Machine-learning estimates (not first-principles results)

interface of InGaAs (In content 87.5%) with Al0.3125Ga0.6875As0.0625Sb0.9375, strained to GaSb (001) | ML-HSE06 + SOC (remark: this method failed a lab check) | electron barrier from the first layer into the second 1.10 eV
Cmcm InVO4(011) on Cmcm Ta3N5(110) | ML-r2SCAN+rVV10 (remark: this method failed a lab check) | work of separation 1.32 J/m²
Ir6RhTi [P4/mmm] | ML-HSE06 hybrid DFT | estimated band gap 0.00 eV
kesterite-type Cu2MgSe4Sn, substitutional antimony impurity at the tin site (Sb_Sn), defect formation energy minimized over growth conditions | ML-r2SCAN with HSE06 band edges (remark: further charges may be stable) | formation energy with Fermi level in mid gap 0.69 eV
Se0.64As0.25Sb0.11 glass | an ML model of a learned potential | density 4.52 g/cm³
Al2Cu7IrNiZn2 [P-3], (0001) slab | ML-r2SCAN meta-GGA | work function 4.65 eV
P63/mmc Re(10-10) on Cm InGa3N4(010) [wurtzite (11-20)] | ML-r2SCAN+rVV10 with HSE06 band edges (remark: this method failed a lab check) | electron barrier 0.26 eV
BaIn3Zn [I4mm], interchange of one Zn atom and one In atom, charge: 0 | ML-r2SCAN meta-GGA | energy to exchange two nearby atoms 0.17 eV